cubic Xe(100)/SiO2(001) [P4_12_12] stack / ML-r2SCAN+rVV10 with HSE06 band edges / valence-band edge of the film above that of the substrate 2.42 eV
tetragonal BPO4(100)/cubic HoNiSb(110) stack / ML-r2SCAN+rVV10 with HSE06 band edges (remark: 4f levels left out) / valence-band edge of the film above that of the substrate -6.76 eV
cubic RbCl(100)/cubic Na2Te(110) stack / ML-r2SCAN+rVV10 with HSE06 band edges / valence-band edge of the film above that of the substrate -3.01 eV
orthorhombic LaYO3(001)/cubic Y2O3(110) stack / ML-r2SCAN+rVV10 with HSE06 band edges / valence-band edge of the film above that of the substrate 0.44 eV
trigonal MgO2H2(0001)/cubic CeO2(110) stack / ML-r2SCAN+rVV10 with HSE06 band edges / valence-band edge of the film above that of the substrate -0.81 eV
Pnma Sr2Si(010) on Cc Cu2SiS3(010) / ML-r2SCAN+rVV10 with HSE06 band edges / valence-band edge of the film above that of the substrate 0.92 eV
Cmcm Sr2Ta2O7(010) on F-43m ZnTe(110) / ML-r2SCAN+rVV10 with HSE06 band edges / valence-band edge of the film above that of the substrate -3.07 eV
cubic Na2Se(111)/orthorhombic MgB4(101) stack / ML-r2SCAN+rVV10 with HSE06 band edges / valence-band edge of the film above that of the substrate -2.82 eV
cubic KF(100)/TiO2(110) [P4_2/mnm] stack / ML-r2SCAN+rVV10 with HSE06 band edges / valence-band edge of the film above that of the substrate -1.27 eV
Fm-3m Rb2O(111) on I41/amd ScPO4(100) / ML-r2SCAN+rVV10 with HSE06 band edges / valence-band edge of the film above that of the substrate 5.13 eV
cubic BaZrO3(110)/cubic Cu3TaTe4(110) stack / ML-r2SCAN+rVV10 with HSE06 band edges / valence-band edge of the film above that of the substrate -2.55 eV
orthorhombic CaTiO3(100)/cubic Cu2O(110) stack / ML-r2SCAN+rVV10 with HSE06 band edges / valence-band edge of the film above that of the substrate -2.66 eV
monoclinic CaGa4O7(20-1)/orthorhombic Na2PtO2(011) stack, fit 2 / ML-r2SCAN+rVV10 with HSE06 band edges / valence-band edge of the film above that of the substrate -2.14 eV
monoclinic Y2SiO5(10-1)/monoclinic Al2Ge2O7(100) stack / ML-r2SCAN+rVV10 with HSE06 band edges / valence-band edge of the film above that of the substrate 0.26 eV
cubic MgTe2(110)/tetragonal CoF2(100) stack / ML-r2SCAN+rVV10 with HSE06 band edges / valence-band edge of the film above that of the substrate 2.36 eV
tetragonal Ba2OTe(001)/cubic K2PtCl6(100) stack / ML-r2SCAN+rVV10 with HSE06 band edges / valence-band edge of the film above that of the substrate 2.13 eV
rhombohedral NaLuS2(10-14)/orthorhombic SrCO3(101) stack / ML-r2SCAN+rVV10 with HSE06 band edges / valence-band edge of the film above that of the substrate 2.23 eV
cubic LiBr(110)/cubic YPtSb(110) stack, fit 3 / ML-r2SCAN+rVV10 with HSE06 band edges / valence-band edge of the film above that of the substrate -4.14 eV
Fm-3m NaI(100) on C2/m As2Te3(001) / ML-r2SCAN+rVV10 with HSE06 band edges / valence-band edge of the film above that of the substrate -1.35 eV
tetragonal CdGeAs2(100)/cubic Si(100) stack / ML-r2SCAN+rVV10 with HSE06 band edges / valence-band edge of the film above that of the substrate 0.23 eV
cubic RbI(100)/cubic Tl2PtCl6(111) stack / ML-r2SCAN+rVV10 with HSE06 band edges / valence-band edge of the film above that of the substrate 1.18 eV
rhombohedral RbPrSe2(0001)/tetragonal CoF2(100) stack / ML-r2SCAN+rVV10 with HSE06 band edges (remark: 4f levels left out) / valence-band edge of the film above that of the substrate 3.74 eV
hexagonal MgTe(11-20)/rhombohedral La4Ti3O12(0001) stack / ML-r2SCAN+rVV10 with HSE06 band edges / valence-band edge of the film above that of the substrate 2.53 eV
Pnma LaInO3(110) on P-3m1 Tm2O2S(0001), fit 2 / ML-r2SCAN+rVV10 with HSE06 band edges (remark: 4f levels left out) / valence-band edge of the film above that of the substrate -1.17 eV
orthorhombic FeP2(101)/tetragonal Ba2HfS4(001) stack / ML-r2SCAN+rVV10 with HSE06 band edges / valence-band edge of the film above that of the substrate 1.23 eV
cubic RbAu(100)/tetragonal CaMoO4(112) stack / ML-r2SCAN+rVV10 with HSE06 band edges / valence-band edge of the film above that of the substrate 3.65 eV
Fm-3m K2Se(110) on Fm-3m ZrO2(110) / ML-r2SCAN+rVV10 with HSE06 band edges / valence-band edge of the film above that of the substrate 1.36 eV
tetragonal ZnF2(100)/trigonal SiO2(01-11) stack, fit 2 / ML-r2SCAN+rVV10 with HSE06 band edges / valence-band edge of the film above that of the substrate -0.91 eV
P63mc AlN(11-20) on R-3m Ba3V2O8(0001) / ML-r2SCAN+rVV10 with HSE06 band edges / valence-band edge of the film above that of the substrate 2.21 eV
cubic ScF3(110)/orthorhombic BiVO4(001) stack / ML-r2SCAN+rVV10 with HSE06 band edges / valence-band edge of the film above that of the substrate -2.61 eV
rhombohedral RbSmS2(0001)/cubic BAs(111)B stack / ML-r2SCAN+rVV10 with HSE06 band edges (remark: 4f levels left out) / valence-band edge of the film above that of the substrate -0.18 eV
hexagonal MgTe(10-10)/cubic Lu2O3(100) stack / ML-r2SCAN+rVV10 with HSE06 band edges / valence-band edge of the film above that of the substrate 2.20 eV